These calculated values have been blurred a little, so none is exact

Calculations on C at the O position next to N at the O position in hafnium zirconium oxide (HfZrO4) (space group Pc, No. 7) (ordered alloy) with approximate HSE (remark: a level of C_O–N_O may be missing) yield a pairing energy for C_O²⁺ + N_O¹⁻ -> (C_O–N_O)¹⁺ (> 0 is attractive) of 2.13 eV.
Calculations on Be at the Ga position next to Mg at the Ga position in β-Ga2O3 with approximate HSE yield a pairing energy for Be_Ga¹⁻ + Mg_Ga¹⁻ -> (Be_Ga–Mg_Ga)²⁻ (> 0 is attractive) of -0.38 eV.
Calculations on Al at the Mg position next to Ti at the Mg position in rock salt MgO with approximate HSE yield a pairing energy for Al_Mg¹⁺ + Ti_Mg¹⁺ -> (Al_Mg–Ti_Mg)²⁺ (> 0 is attractive) of -0.38 eV.
With approximate HSE, we obtain for Mg on Hf's site next to Si on Hf's site in HfO2 (space group Pca21) (remark: some electrons of Mg_Hf–Si_Hf(-4) may be the host's own; Mg_Hf–Si_Hf(-4) may not be converged) a pairing energy for Mg_Hf²⁻ + Si_Hf²⁻ -> (Mg_Hf–Si_Hf)⁴⁻ (> 0 is attractive) of -0.07 eV.
With approximate HSE, we obtain for Al on Ge's site next to Sb on Ge's site in diamond-cubic Ge (space group Fd-3m) a pairing energy for neutral defects (> 0 is attractive) of 1.21 eV.
With approximate HSE, we obtain for an oxygen divacancy in anatase (TiO2) a pairing energy for neutral defects (> 0 is attractive) of -0.33 eV.
With approximate HSE, we obtain for Sr on Zr's site next to a vacancy of O in monoclinic ZrO2 (space group P21/c) (remark: the host may rearrange around Sr_Zr–v_O(+2); the host may rearrange around Sr_Zr(0)) a pairing energy for Sr_Zr⁰ + Va_O²⁺ -> (Sr_Zr–Va_O)²⁺ (> 0 is attractive) of 0.83 eV.
With approximate HSE, we obtain for substitutional Sn next to the Na interstitial in c-Si a pairing energy for neutral defects (> 0 is attractive) of -0.23 eV.
With approximate HSE, we obtain for F at the O position next to Sn at the In position in indium gallium zinc oxide (InGaZnO4) (space group P2/m, No. 10) (ordered alloy) a pairing energy for Fermi energy at the valence band edge (> 0 is attractive) of -0.36 eV.
Calculations on O at the As position next to Si at the As position in cubic GaAs with approximate HSE (remark: the host may rearrange around O_As–Si_As(-2); the host may rearrange around O_As(-1)) yield a pairing energy for Fermi energy at the conduction band edge (> 0 is attractive) of -0.42 eV.
With approximate HSE, we obtain for F at the S position next to O at the S position in molybdenite (MoS2) (space group P63/mmc, No. 194) a pairing energy for neutral defects (> 0 is attractive) of 0.18 eV.
With approximate HSE, we obtain for Si at the Ga position next to a vacant As site in CuAu-I ordered InGaAs2 (ordered alloy) a pairing energy for Si_Ga¹⁺ + Va_As¹⁺ -> (Si_Ga–Va_As)²⁺ (> 0 is attractive) of -0.87 eV.
Calculations on Mg at the Si position next to the O interstitial in 4H-SiC with approximate HSE yield a pairing energy for Fermi energy at the valence band edge (> 0 is attractive) of 1.24 eV.
Calculations on Si at the Al position next to a native N interstitial in wurtzite AlN (space group P63mc, No. 186) with approximate HSE yield a pairing energy for neutral defects (> 0 is attractive) of 4.3 eV.
Calculations on Na at the Sr position next to Na at the Sr position in antiferrodistortive SrTiO3 with approximate HSE (remark: sensitive to the host's soft mode; the perfect host can distort, which the reference lacks; the host may rearrange around Na_Sr–Na_Sr(0)) yield a pairing energy for neutral defects (> 0 is attractive) of 1.27 eV.
With approximate HSE, we obtain for F at the O position next to Zr at the Si position in α-quartz SiO2 a pairing energy for F_O¹⁺ + Zr_Si⁰ -> (F_O–Zr_Si)¹⁺ (> 0 is attractive) of 1.05 eV.
With approximate HSE, we obtain for Si at the B position next to Si at the B position in h-BN (space group P63/mmc, No. 194) (remark: Si_B–Si_B(-2) has rearranged away from the named sites) a pairing energy for Si_B¹⁻ + Si_B¹⁻ -> (Si_B–Si_B)²⁻ (> 0 is attractive) of 0.71 eV.
Calculations on Ga at the Al position next to Ga at the Al position in α-Al2O3 with approximate HSE yield a pairing energy for Fermi energy at mid-gap (> 0 is attractive) of -0.42 eV.
With approximate HSE, we obtain for Be at the Ga position next to Ge at the Ga position in wurtzite GaN (space group P63mc, No. 186) a pairing energy for Be_Ga¹⁻ + Ge_Ga¹⁺ -> (Be_Ga–Ge_Ga)⁰ (> 0 is attractive) of 0.25 eV.
With approximate HSE, we obtain for Cl at the S position next to a vacant Zn site in zinc blende ZnS (remark: the host may rearrange around Cl_S–v_Zn(+1)) a pairing energy for Cl_S¹⁺ + Va_Zn⁰ -> (Cl_S–Va_Zn)¹⁺ (> 0 is attractive) of 0.74 eV.
Calculations on substitutional P next to substitutional Si in C (space group Fd-3m, No. 227) with approximate HSE (remark: the host may rearrange around P_C–Si_C(-3)) yield a pairing energy for P_C⁰ + Si_C⁰ + 3 e⁻ -> (P_C–Si_C)³⁻ (> 0 is attractive) of -0.3 eV.
Calculations on Cl at the Te position next to Ga at the Cd position in zinc blende CdTe with approximate HSE yield a pairing energy for Cl_Te¹⁺ + Ga_Cd¹⁺ + 2 e⁻ -> (Cl_Te–Ga_Cd)⁰ (> 0 is attractive) of 0.92 eV.
With approximate HSE, we obtain for a nitrogen–silicon divacancy in sinoite (Si2N2O) (remark: v_N–v_Si can rearrange into a lower defect; v_N(0) can rearrange into a lower defect; v_N can rearrange into a lower defect; v_Si can rearrange into a lower defect) a pairing energy for neutral defects (> 0 is attractive) of 4.61 eV.
Calculations on an oxygen–silicon divacancy in hafnon (HfSiO4) with approximate HSE (remark: v_O–v_Si can rearrange into a lower defect; v_Si(-4) may not be converged; v_Si can rearrange into a lower defect) yield a pairing energy for Fermi energy at mid-gap (> 0 is attractive) of 5.74 eV.